{"formula": "Fe3Al(100)/RuGa2(010) interface", "xc": "ML-r2SCAN+rVV10 with HSE06 band edges", "remark": "this method failed a lab check", "electron injection barrier [eV]": 0.73}
{"formula": "Pm-3m YZn(100) on F-43m TiPtSn(100)", "xc": "ML-r2SCAN+rVV10 with HSE06 band edges", "remark": "this method failed a lab check", "electron injection barrier [eV]": 0.66}
{"formula": "V2AlC(0001)/As2Te3(100) interface", "xc": "ML-r2SCAN+rVV10 with HSE06 band edges", "remark": "this method failed a lab check", "electron injection barrier [eV]": 0.26}
{"formula": "Ni2Si(001)/CaMg2Bi2(10-11) interface", "xc": "ML-r2SCAN+rVV10 with HSE06 band edges", "remark": "this method failed a lab check", "electron injection barrier [eV]": 0.69}
{"formula": "ScSe(100)/SnO(001) interface", "xc": "ML-r2SCAN+rVV10 with HSE06 band edges", "remark": "this method failed a lab check", "electron injection barrier [eV]": -0.35}
{"formula": "TiSi2(111) [Fddd]/Na3Sb(0001) interface", "xc": "ML-r2SCAN+rVV10 with HSE06 band edges", "remark": "this method failed a lab check", "electron injection barrier [eV]": 0.17}
{"formula": "Pm-3m Sr3SnO(100) on I4mm BaSrTi2O6(110) [perovskite (100)]", "xc": "ML-r2SCAN+rVV10 with HSE06 band edges", "remark": "this method failed a lab check", "electron injection barrier [eV]": 0.04}
{"formula": "Ir(111)/triclinic HfZrO4(001) [baddeleyite (001)] interface", "xc": "ML-r2SCAN+rVV10 with HSE06 band edges", "remark": "this method failed a lab check", "electron injection barrier [eV]": 2.10}
{"formula": "Ti2O(10-10)/Li3NbO4(100) interface", "xc": "ML-r2SCAN+rVV10 with HSE06 band edges", "remark": "this method failed a lab check", "electron injection barrier [eV]": 0.78}
{"formula": "InTe(111)/TiO2(101) [I41/amd] interface", "xc": "ML-r2SCAN+rVV10 with HSE06 band edges", "remark": "this method failed a lab check", "electron injection barrier [eV]": 0.16}
{"formula": "P4/mmm TiAlN2(001) [rock salt (100)] on F-43m AlAs(110)", "xc": "ML-r2SCAN+rVV10 with HSE06 band edges", "remark": "this method failed a lab check", "electron injection barrier [eV]": 0.85}
{"formula": "NbAs(001)/trigonal La2O3(01-11) interface", "xc": "ML-r2SCAN+rVV10 with HSE06 band edges", "remark": "this method failed a lab check", "electron injection barrier [eV]": 1.21}
{"formula": "P63/mmc Nb2GaC(0001) on I23 Bi12SiO20(110)", "xc": "ML-r2SCAN+rVV10 with HSE06 band edges", "remark": "this method failed a lab check", "electron injection barrier [eV]": 1.40}
{"formula": "fcc Co(111)/CdCl2(0001) interface", "xc": "ML-r2SCAN+rVV10 with HSE06 band edges", "remark": "this method failed a lab check", "electron injection barrier [eV]": 0.42}
{"formula": "I-4 Ti3Ge(110) on I-42d CdSiAs2(110)", "xc": "ML-r2SCAN+rVV10 with HSE06 band edges", "remark": "this method failed a lab check", "electron injection barrier [eV]": 0.67}
{"formula": "Cu(100)/MgO(100) interface", "xc": "ML-r2SCAN+rVV10 with HSE06 band edges", "remark": "this method failed a lab check", "electron injection barrier [eV]": 3.37}
{"formula": "Al(111)/MnTe(0001) interface, lattice match 2", "xc": "ML-r2SCAN+rVV10 with HSE06 band edges", "remark": "this method failed a lab check", "electron injection barrier [eV]": 0.69}
{"formula": "TiSi2(001) [Fddd]/SrAl4O7(100) interface", "xc": "ML-r2SCAN+rVV10 with HSE06 band edges", "remark": "this method failed a lab check", "electron injection barrier [eV]": 1.32}
{"formula": "Ti5Te4(110)/ZnAs(010) interface", "xc": "ML-r2SCAN+rVV10 with HSE06 band edges", "remark": "this method failed a lab check", "electron injection barrier [eV]": 0.63}
{"formula": "LiZn(100)/Bi2Te3(0001) interface", "xc": "ML-r2SCAN+rVV10 with HSE06 band edges", "remark": "this method failed a lab check", "electron injection barrier [eV]": -0.81}
{"formula": "Ta(110)/Cu3VSe4(110) interface", "xc": "ML-r2SCAN+rVV10 with HSE06 band edges", "remark": "this method failed a lab check", "electron injection barrier [eV]": 0.53}
{"formula": "WC(10-10)/Bi2Te3(0001) interface", "xc": "ML-r2SCAN+rVV10 with HSE06 band edges", "remark": "this method failed a lab check", "electron injection barrier [eV]": -0.31}
{"formula": "Ir(110)/Bi2Se3(0001) interface", "xc": "ML-r2SCAN+rVV10 with HSE06 band edges", "remark": "this method failed a lab check", "electron injection barrier [eV]": -0.59}
{"formula": "Ta2Se3(10-1)/PbTe(111) interface", "xc": "ML-r2SCAN+rVV10 with HSE06 band edges", "remark": "this method failed a lab check", "electron injection barrier [eV]": 0.33}
{"formula": "hexagonal C(0001)/PbZrO3(001) interface", "xc": "ML-r2SCAN+rVV10 with HSE06 band edges", "remark": "this method failed a lab check", "electron injection barrier [eV]": 2.41}
{"formula": "I4/mcm CuAl2(211) on P63mc InN(10-10)", "xc": "ML-r2SCAN+rVV10 with HSE06 band edges", "remark": "this method failed a lab check", "electron injection barrier [eV]": -0.79}
{"formula": "I41md NbP(101) on R-3c CaCO3(21-34)", "xc": "ML-r2SCAN+rVV10 with HSE06 band edges", "remark": "this method failed a lab check", "electron injection barrier [eV]": 3.06}
{"formula": "YAg(100)/PdS(100) interface", "xc": "ML-r2SCAN+rVV10 with HSE06 band edges", "remark": "this method failed a lab check", "electron injection barrier [eV]": -0.22}
{"formula": "P6/mmm NbB2(10-11) on I-42d AgInTe2(001)", "xc": "ML-r2SCAN+rVV10 with HSE06 band edges", "remark": "this method failed a lab check", "electron injection barrier [eV]": 0.39}
{"formula": "SrGa4(101)/LiO(0001) interface", "xc": "ML-r2SCAN+rVV10 with HSE06 band edges", "remark": "this method failed a lab check", "electron injection barrier [eV]": 2.05}
{"formula": "P4/mmm PdHg(110) on P-3m1 SrMg2As2(10-11)", "xc": "ML-r2SCAN+rVV10 with HSE06 band edges", "remark": "this method failed a lab check", "electron injection barrier [eV]": 0.98}
{"formula": "Cu(100)/CuGaS2(101) interface", "xc": "ML-r2SCAN+rVV10 with HSE06 band edges", "remark": "this method failed a lab check", "electron injection barrier [eV]": 1.15}